Rough figures, taken from calculations and perturbed at random.

In the case of antimony substituted for arsenic at the interface of In0.5Al0.5As grown on In0.5Ga0.5As(001) (1.44×10¹⁴ per cm²), the energy to transfer the dopant from the In0.5Al0.5As interior to the interface from approximate HSE06 is about -0.08 eV.
Property: energy to transfer the dopant from the In0.5Al0.5As interior to the interface; system: N substituting for As or P at the In0.5Al0.5As/InP(001) interface (1.43×10¹⁴ per cm²); approximate HSE06 value: 0.24 eV.
In approximate HSE06, the energy to transfer the dopant from the In0.5Ga0.5P interior to the interface associated with Si substituting for Ga or In at the In0.5Ga0.5P/GaAs(001) interface (1.56×10¹⁴ per cm²) is 0.09 eV.
The table lists the approximate r2SCAN energy to transfer the dopant from the In0.25Ga0.75As interior to the interface for Sn substituting for Ga or In at the In0.25Ga0.75As/GaAs(001) interface (1.56×10¹⁴ per cm²) as 0.04 eV.
With exchange and correlation described by approximate HSE06, the segregation energy from bulk Si for O_i at the Si/Si0.75Ge0.25(001) heterointerface (1.66×10¹⁴ per cm²) (remark: the alloy is an ordered stand-in; a nearly equal site gives another shift) is about 0.02 eV.
The predicted energy to transfer the dopant from the Si0.5Ge0.5 interior to the interface for C replacing Ge or Si at the interface between Si0.5Ge0.5 and the Si(001) substrate (1.69×10¹⁴ per cm²) (remark: the alloy is an ordered stand-in), using approximate r2SCAN, is about -0.23 eV.
Question: For As replacing Ge or Si at the interface between Si0.5Ge0.5 and the Si(110) substrate (0.6×10¹⁴ per cm²) (remark: the alloy is an ordered stand-in), what is the segregation energy from bulk Si in approximate r2SCAN? Answer: about -0.03 eV.
